Estimates for ideal, clean interfaces

{"compound": "Ta2AlC(0001) [P63/mmc]/W2C(010) [Pbcn] junction", "method": "estimated r2SCAN+rVV10", "work of separation [J/m²]": 5.7}
{"compound": "BaAg5(0001) [P6/mmm]/Ni3Ge(111) [Pm-3m] junction", "method": "estimated r2SCAN+rVV10", "work of separation [J/m²]": 2.4}
{"compound": "Pb(110) [Fm-3m]/Fe(111) [Im-3m] junction", "method": "estimated r2SCAN+rVV10", "work of separation [J/m²]": 2.6}
{"compound": "NbTe2(20-1) [C2/m]/TiSi(110) [Pnma] junction", "method": "estimated r2SCAN+rVV10", "work of separation [J/m²]": 0.9}
{"compound": "AlN(11-20) [P63mc]/Rb3AuO(110) [Pm-3m] junction", "method": "estimated r2SCAN+rVV10", "work of separation [J/m²]": 0.5}
{"compound": "YPt3(100) [Pm-3m]/RuO2(110) [P42/mnm] junction", "method": "estimated r2SCAN+rVV10", "work of separation [J/m²]": 3}
{"compound": "Zr(0001) on a MgAl2O4(001) (spinel type) substrate", "method": "estimated r2SCAN+rVV10", "remark": "this method failed a lab check: a work of adhesion's change between two substrates", "work of separation [J/m²]": 1.4}
{"compound": "Sb2Se3(100) [Pnma]/CaGeN2(001) [I-42d] junction", "method": "estimated r2SCAN+rVV10", "work of separation [J/m²]": 0.7}
{"compound": "Cr2AlC(0001) [P63/mmc]/Sr(10-10) [P63/mmc] junction", "method": "estimated r2SCAN+rVV10", "work of separation [J/m²]": 2.2}
{"compound": "Ni3S2(10-11) [R32]/TiIr3(111) [Pm-3m] junction", "method": "estimated r2SCAN+rVV10", "work of separation [J/m²]": 2.7}
{"compound": "YSi2(001) [I41/amd]/Hf(10-11) [P63/mmc] junction", "method": "estimated r2SCAN+rVV10", "work of separation [J/m²]": 3.8}
{"compound": "Mo2N(001) [I41/amd]/MnAl(001) [P4/mmm] junction", "method": "estimated r2SCAN+rVV10", "work of separation [J/m²]": 3.5}
{"compound": "ThGe(100) [Fm-3m]/ZnSe2(110) [Pa-3] junction", "method": "estimated r2SCAN+rVV10", "remark": "this method failed a lab check: work of separation", "work of separation [J/m²]": 1.8}
{"compound": "NbB(010) [Cmcm]/ZnPtF6(01-12) [R-3] junction", "method": "estimated r2SCAN+rVV10", "remark": "this method failed a lab check: work of separation", "work of separation [J/m²]": 4.8}
{"compound": "Tc(10-11) [P63/mmc]/CuAl2(110) [I4/mcm] junction", "method": "estimated r2SCAN+rVV10", "work of separation [J/m²]": 4.3}
{"compound": "HgPo(100) [Fm-3m]/VN(100) [Fm-3m] junction", "method": "estimated r2SCAN+rVV10", "work of separation [J/m²]": 1.1}
{"compound": "Ag2F(10-10) [P-3m1]/TaO2(101) [P42/mnm] junction", "method": "estimated r2SCAN+rVV10", "work of separation [J/m²]": 2}
{"compound": "HfMo2(100) [Fd-3m]/AlP(100) [F-43m] junction", "method": "estimated r2SCAN+rVV10", "remark": "this method failed a lab check: work of separation", "work of separation [J/m²]": 4.5}
{"compound": "IrO2(110) [P42/mnm]/AgInO2(01-12) [R-3m] junction", "method": "estimated r2SCAN+rVV10", "remark": "this method failed a lab check: work of separation", "work of separation [J/m²]": 2.3}
{"compound": "Sr3SnO(110) [Pm-3m]/Mo2GaC(0001) [P63/mmc] junction", "method": "estimated r2SCAN+rVV10", "work of separation [J/m²]": 1.6}
{"compound": "ZrW2(111) [Fd-3m]/NbIr3(111) [Pm-3m] junction", "method": "estimated r2SCAN+rVV10", "work of separation [J/m²]": 6}
{"compound": "Hf3Si2(100) [P4/mbm]/Te(10-10) [P3121] junction", "method": "estimated r2SCAN+rVV10", "remark": "this method failed a lab check: work of separation", "work of separation [J/m²]": 2.8}
{"compound": "Pm-3m SmRh(110) on Fd-3m Gd2Ti2O7(100)", "method": "estimated r2SCAN+rVV10", "remark": "this method failed a lab check: work of separation", "work of separation [J/m²]": 1.7}
{"compound": "Ti2GaN(0001) [P63/mmc]/Li2O(111) [Fm-3m] junction", "method": "estimated r2SCAN+rVV10", "remark": "this method failed a lab check: work of separation", "work of separation [J/m²]": 0.8}